Machine-learning estimates, not calculations

Q: What does surrogate r2SCAN+rVV10 give for BeTe (110) [F-43m] with a Cu3Al (100) [Pmmn] overlayer (remark: this method failed a lab check: work of separation)?
A: The ideal work of separation (W_sep) is 0.86 J m-2.

Q: What does surrogate r2SCAN+rVV10 give for MnPt (001) [P4/mmm] with an Ag (100) [Fm-3m] overlayer?
A: The ideal work of separation (W_sep) is 3.28 J m-2.

Q: What does surrogate r2SCAN+rVV10 give for Cmcm TaB(111) on Pm-3m TmAu(110)?
A: The ideal work of separation (W_sep) is 3.06 J m-2.

Task: estimate the surrogate r2SCAN+rVV10 result for CdSe (110) [F-43m] with a Co2Si (001) [Pnma] overlayer (remark: this method failed a lab check: work of separation).
Answer: ideal work of separation (W_sep) 1.63 J m-2

Q: What does surrogate r2SCAN+rVV10 give for NbRh3 (100) [Pm-3m] with a Fe3O4 (100) [Fd-3m] overlayer?
A: The ideal work of separation (W_sep) is 3 J m-2.

Task: estimate the surrogate r2SCAN+rVV10 result for Sb2S3 (100) [Pnma] with a La2TiO5 (100) [Pnma] overlayer.
Answer: ideal work of separation (W_sep) 0.89 J m-2

Q: What does surrogate r2SCAN+rVV10 give for Pd (110) [Fm-3m] with an Ag (100) [Fm-3m] overlayer?
A: The ideal work of separation (W_sep) is 2.74 J m-2.

Q: What does surrogate r2SCAN+rVV10 give for Pd7Se2 (100) [P21/c] with a Zr2Ni (110) [I4/mcm] overlayer?
A: The ideal work of separation (W_sep) is 4.45 J m-2.